rock salt-structured barium oxide (001)/Cu3Au(111) interface
functional: ML-r2SCAN+rVV10 with HSE06 band edges
n-type SBH: 1.8 eV

orthorhombic perovskite-structured lanthanum scandate (010)/lead(001) interface
functional: ML-r2SCAN+rVV10 with HSE06 band edges
n-type SBH: 2.7 eV

rock salt-structured magnesium oxide (001)/strontium(111) interface
functional: ML-r2SCAN+rVV10 with HSE06 band edges
n-type SBH: 2.1 eV

orthorhombic perovskite-structured lanthanum indate (010)/iridium(111) interface
functional: ML-r2SCAN+rVV10 with HSE06 band edges
n-type SBH: 2.2 eV

Sr-ended orthorhombic perovskite-structured strontium hafnate (101)/antimony(0001) interface
functional: ML-r2SCAN+rVV10 with HSE06 band edges
n-type SBH: 3.8 eV

zirconia(−111) (baddeleyite type)/osmium(0001) interface
functional: ML-r2SCAN+rVV10 with HSE06 band edges
n-type SBH: 2.0 eV

silica(001) (α-cristobalite type)/cerium(001) interface
functional: ML-r2SCAN+rVV10 with HSE06 band edges
n-type SBH: 2.5 eV

rock salt-structured potassium bromide (110)/molybdenum(110) interface
functional: ML-r2SCAN+rVV10 with HSE06 band edges
n-type SBH: 1.5 eV